Q: What does ML-DFT (r2SCAN) give for MgHf4Rh [P4/mmm]?
A: The Im ε_inter at ħω = 3 eV is 14.7.

Q: What does ML-DFT (r2SCAN) give for PdTl [Pm3̄m, no. 221]?
A: The lowest plasmon frequency is 10.6 eV.